Rough figures, taken from calculations and perturbed at random.

The approximate r2SCAN prediction for the dopant energy in bulk In0.5Al0.5As relative to bulk In0.5Ga0.5As of B in place of Al, Ga or In at the interface of In0.5Al0.5As on In0.5Ga0.5As(001) (1.44×10¹⁴ per cm²) is about 0.1 eV.
Modelling P in place of Ge or Si at the interface of Si0.5Ge0.5 on Si(111) (1.95×10¹⁴ per cm²) (remark: the alloy is an ordered stand-in) with approximate HSE06, one finds that the solute partitioning energy from silicon into Si0.5Ge0.5 is about 0.06 eV.
As for O_i at the Ge/Si0.25Ge0.75(001) heterointerface (incorporated dose: 1.59x10^14 at/cm2) (remark: the alloy is an ordered stand-in), the energy of transfer from bulk Si0.25Ge0.75 to bulk germanium with approximate r2SCAN comes out at about 1.93 eV.
The value we adopt for the approximate HSE06 dopant energy in bulk Al0.25Ga0.75As relative to bulk GaAs of H as an interstitial at the interface of Al0.25Ga0.75As on GaAs(001) (1.56×10¹⁴ per cm²) is about -0.05 eV.
The approximate HSE06 functional places the solute partitioning energy from silicon into Si0.75Ge0.25 for interstitial copper at the interface of Si0.75Ge0.25 grown on (001)-oriented silicon (incorporated dose: 1.69x10^14 at/cm2) (remark: the alloy is an ordered stand-in) at -0.04 eV.
For reference, the approximate r2SCAN transfer energy from bulk Si to bulk Ge for interstitial Li at the Ge/Si(111) interface (incorporated dose: 1.95x10^14 at/cm2) is 0.2 eV.
What does approximate HSE06 give for the dopant energy in bulk Al0.5Ga0.5As relative to bulk GaAs of Be incorporated on Al or Ga sites at the Al0.5Ga0.5As/GaAs(001) heterojunction interface (incorporated dose: 1.56x10^14 at/cm2)? about 0.33 eV.
The approximate r2SCAN prediction for the solute partitioning energy from silicon into Si0.5Ge0.5 of nitrogen substituted for germanium or silicon at the interface of Si0.5Ge0.5 grown on Si(110) (incorporated dose: 1.19x10^14 at/cm2) (remark: another sort of site lies lower; the alloy is an ordered stand-in) is -0.21 eV.
What does approximate r2SCAN give for the dopant energy in bulk Al0.5Ga0.5As relative to bulk GaAs of Te in place of As at the interface of Al0.5Ga0.5As on GaAs(001) (1.56×10¹⁴ per cm²)? about -0.01 eV.
The predicted energy of transfer from bulk Si0.75Ge0.25 to bulk silicon for Be substituting for Ge or Si at the Si/Si0.75Ge0.25(001) interface (incorporated dose: 1.66x10^14 at/cm2) (remark: the alloy is an ordered stand-in), using approximate HSE06, is about 0.24 eV.
As for an interfacial P_Ge or P_Si defect in the Ge/Si(110) heterostructure (incorporated dose: 1.59x10^14 at/cm2), the transfer energy from bulk Si to bulk Ge with approximate HSE06 comes out at 0.0 eV.
With exchange and correlation described by approximate HSE06, the energy of transfer from bulk Si0.25Ge0.75 to bulk germanium for the Ge/Si0.25Ge0.75(001) heterojunction with an interfacial Ge or Si atom replaced by C (incorporated dose: 1.59x10^14 at/cm2) (remark: the alloy is an ordered stand-in) is about 0.07 eV.
The value we adopt for the approximate HSE06 dopant energy in bulk In0.25Ga0.75N relative to bulk GaN of Sc in place of Ga or In at the interface of In0.25Ga0.75N on GaN(0001) (2.85×10¹⁴ per cm²) (remark: a nearly equal site gives another shift) is about -0.06 eV.
Within the approximate HSE06 approximation, the dopant energy in bulk In0.25Ga0.75As relative to bulk GaAs for Al incorporated on Ga or In sites at the In0.25Ga0.75As/GaAs(001) heterojunction interface (incorporated dose: 1.56x10^14 at/cm2) takes the value about -0.10 eV.
The solute partitioning energy from silicon into Si0.5Ge0.5 for zinc substituted for germanium or silicon at the interface of Si0.5Ge0.5 grown on Si(001) (incorporated dose: 1.69x10^14 at/cm2) (remark: the alloy is an ordered stand-in), according to approximate HSE06, is about -0.59 eV.
Within approximate r2SCAN, the energy of transfer from bulk Si0.75Ge0.25 to bulk silicon for Pb in place of Ge or Si at the interface of Si on Si0.75Ge0.25(001) (1.66×10¹⁴ per cm²) (remark: the alloy is an ordered stand-in) comes to about 0.0 eV.
